ML-HSE06+D3 predicts that HgPd3 in P21/m has a ΔHf of -0.11 eV/atom. ML-DFT (r2SCAN) gives Hf2Pt2GaSb in I-42d a compression modulus of 152 GPa.